Estimates, from a fitted model

ML-estimated lattice constant a [angstroms]:
tetragonal Ca2CuO2F2 (I4/mmm, tetragonal) | 3.74
cubic Yb0.82Zr0.18Al3 (Pm-3m, cubic) | 4.92
I41/amd Ge2In4S3O7 | 9.8
cubic Ti3Pt0.56Au0.44 (Pm-3n, cubic) | 5.23
tetragonal Ba2Ti2Co2As4O (I4/mmm, tetragonal) | 4.05
tetragonal YbV2Ge2 (I4/mmm, tetragonal) | 3.99
hexagonal YGa1.75Ge0.25 (P6/mmm, hexagonal) | 5.58
P63 La3SnAgS7 | 10.5
R-3m Ge0.58Sn0.42Sb2Te4 | 4.26
tetragonal Tb0.1Ce0.9Fe3.96Al8 (I4/mmm, tetragonal) | 9.2
tetragonal Hf2MoO6 (P4_2/mnm, tetragonal) | 4.68
tetragonal Ga0.53Sb1.47In (P4/nmm, tetragonal) | 5.44
tetragonal Br6H8P2Re (P4/mnc, tetragonal) | 10.1
rhombohedral BaZn(CO3)2 (R-3m, rhombohedral) | 5.02
rhombohedral N2OP (R-3m, rhombohedral) | 6.8
tetragonal YFe1.47Ni0.53Si2 (I4/mmm, tetragonal) | 3.91